Surrogate-model predictions for real and hypothetical materials.

Calculations on BiDyO9Te2 (Fmm2) with ML-r²SCAN yield a me* of 0.58 m_0.

Calculations on amorphous Si57Ge38Y5 oxide with ML-r2SCAN+rVV10 (remark: a learned potential made the glass) yield a ΔEf of -2.53 eV per atom.

With ML-r²SCAN, we obtain for CuGaLaO5Zn (Cc) a me* of 1.80 m_0.

Calculations on a neutral oxygen vacancy (V_O) in CaCuMoO8W (P-1) (O-rich limit) with ML-r²SCAN yield an energy of formation of 2.82 eV.

Calculations on the In0.9375Ga0.0625As0.9375Sb0.0625–AlSb heterointerface, strained to GaAs0.125Sb0.875 (110) with ML-HSE06 + SOC (remark: this method failed a lab check) yield a CBO (AlSb relative to In0.9375Ga0.0625As0.9375Sb0.0625) of 1.24 eV.

Calculations on P4/mmm BaNb4O6(001) on C2/c Li3TaO4(001) with ML-r2SCAN+rVV10 (remark: this method failed a lab check) yield a work of separation of 2.07 J m⁻².

With ML-r2SCAN+rVV10, we obtain for amorphous In73Ag13Zn10Ge4 oxide (remark: a learned potential made the glass) a ΔEf of -1.66 eV per atom.

Calculations on Mg on Ga's site in CuCdGaS3 (Cm) with ML-HSE (remark: further charges may be stable) yield an ε(0/-) − Ev of 0.12 eV.

Calculations on Au(111) on ZnWO4(010) (wolframite structure) with ML-r2SCAN+rVV10 (remark: this method failed a lab check) yield a work of separation of 0.60 J m⁻².

With ML-r²SCAN, we obtain for amorphous W–Mg–B alloy (49 at.% W, 18 at.% Mg and 33 at.% B) (remark: a learned potential made the glass) a ΔEf of 0.17 eV per atom.

Calculations on Cmcm LaRh(010) on I41/amd NbBO4(110) with ML-r2SCAN+rVV10 with HSE06 band edges (remark: this method failed a lab check) yield an n-SBH of 0.45 eV.

With ML-r²SCAN, we obtain for amorphous Ni–Y–Ta alloy (78 at.% Ni, 11 at.% Y and 11 at.% Ta) (remark: a learned potential made the glass; the modulus is about 15% above a fully relaxed glass's) an E of 110 GPa.

With ML-r2SCAN+rVV10 with HSE06 band edges, we obtain for boron on the beryllium site (B_Be) in BBe2LiS4 (I-4) (at the allowed chemical potentials that minimize its formation energy) (remark: further charges may be stable) a formation energy with the Fermi level at midgap of 0.76 eV.

With ML-r2SCAN+rVV10, we obtain for ClH10OSn4V (P21/c) a me* of 4.0 m_0.

With ML-r2SCAN+rVV10, we obtain for the zinc–magnesium anti-site defect pair in CdMgTe4Zn2 (I-42m) (charge: 0) an antisite pair formation energy (nearby sites) of -0.07 eV.

Calculations on Zn on In's site in HgIn4P4S (R3m) with ML-HSE (remark: further charges may be stable) yield an ε(0/-) − Ev of 0.01 eV.

Calculations on the Ba8Ge3O24Sb4 (100) surface (Pm-3m) with ML-r²SCAN yield an E_vac − E_VBM of 4.59 eV.

Calculations on Ni5Ga (Cmmm) with ML-r²SCAN yield an unscreened plasma frequency of 4.92 eV.

With ML-r²SCAN, we obtain for the Al31As31TeZn (01-12) surface (R3m) an E_surf of 0.83 J m⁻².

Calculations on Ag4CuGa3LaZn2 (Amm2) with ML-r2SCAN+rVV10 yield a modulus of elasticity in shear of 36.8 GPa.

Calculations on Ag6BrF7 (R-3m) with ML-r²SCAN (remark: without LO-TO splitting) yield a highest optical phonon frequency at Γ of 368 1/cm.

Calculations on CaCdO7P2 (P-1) with ML-r2SCAN and HSE06 yield a total (electronic + ionic) dielectric constant of 9.1.

Calculations on TiMn2F8 (C2/m) with ML-r2SCAN+U+rVV10 yield a me* of 20.8 m_0.

With ML-r2SCAN+rVV10, we obtain for single-layer GaTe contacted by ZrSiSe an unrelaxed separation energy per unit area of 0.28 J m⁻².